Read every value below as a machine-learned estimate of what the stated method would give, not as a calculation or measurement. Some random noise has been added.

Applied to ML tungsten disulfide with an added molybdenum atom on top of the layer sitting right next to the chlorine adatom, ML-estimated DFT-HSE06 gives the neutral-state binding energy as 3.93 eV.
Within the ML-estimated DFT-HSE06 approximation, the sequential binding energy (energy with which the preformed neutral cluster holds one further neutral interstitial) for one zinc atom in an interstitial position held at the Al2V complex in diamond-cubic Ge takes the value 3.62 eV.
The value we adopt for the ML-estimated DFT-HSE06 defect-pair binding energy (all species neutral, positive for attraction) of substitutional phosphorus on the Mo site and gallium occupying one Te site on neighbouring sites in ML molybdenum ditelluride is 2.2 eV.
Within the ML-estimated DFT-HSE06 approximation, the binding energy (neutral pair from neutral constituents, isolated defects minus complex) for a Zr–As defect pair (Zr_{Be}–As_{O}) in bromellite (beryllium oxide) takes the value about 4.6 eV.
We report the ML-estimated r2SCAN+rVV10 relaxed work of separation (impurity left on the energetically preferred surface) for a layer of indium(101) on a substrate of sodium fluoride (001) with silicon at a dose of 1.3e15 cm^-2 sandwiched between them (remark: this method failed a lab check: a work of adhesion's change between two substrates) as 0.4 J/m².
Going by ML-estimated DFT-HSE06, the E_bind for neutral defects (isolated defects minus complex) for the complex formed by S in an interstitial position and Ge-site Cd in zinc-blende Si0.5Ge0.5 (F-43m, atomically ordered alloy) should be 1.38 eV.
In ML-estimated DFT-r2SCAN, the minimum segregation energy (interface minus semiconductor interior, at the most favourable site) associated with the PdSn4 (relaxed from COD 1536196)/silicon(110) interface with the carbon-on-Si substitution (remark: an idealized interface) is about -0.9 eV.
As for the antimony-hafnium pair (Sb_Al–Hf_Al) in wurtzite aluminum nitride, the Eb (neutral defects, energy cost of separating the pair) with ML-estimated DFT-HSE06 comes out at 0.77 eV.
ML-estimated DFT-r2SCAN segregation energy per dopant atom for magnesium on the Ge sublattice at the interface between Y5Ge3 and germanium(111) (remark: an idealized interface): -1.5 eV.
Evaluating the relaxed film-substrate work of separation for a layer of rhodium(001) on a substrate of rutile-structured titanium dioxide (110) with zirconium at a dose of 2.6e14 cm^-2 sandwiched between them (remark: not checked against measurements) with ML-estimated DFT-r2SCAN gives 1.5 J/m².
Property: full dissociation energy (cost of separating the cluster into a vacancy and individual dopants, all neutral); system: the dopant-decorated vacancy Mg2BeV in Ge; ML-estimated DFT-HSE06 value: about 3.14 eV.
We consider rhodium(111) bonded to lanthanum oxyorthosilicate (100) with carbon at 0.53 monolayer coverage in between (remark: this method failed a lab check: a work of adhesion's change between two substrates), for which the ML-estimated r2SCAN+rVV10 relaxed separation work (lower of the values for leaving the impurity on the film or on the substrate) is about 1.20 J/m².
ML-estimated r2SCAN+rVV10 predicts the relaxed interfacial work of separation for aluminum(001) in contact with C54-structured titanium disilicide (111) across an interface containing fluorine at a coverage of 3/4 ML (remark: this method has passed no lab check, and failed one on pairs that react) to be about 0.7 J/m².
Checked the ML-estimated DFT-r2SCAN dopant segregation energy for the rhenium/germanium(110) interface with one palladium atom in an interstitial position (remark: an idealized interface) and got about -1.8 eV.
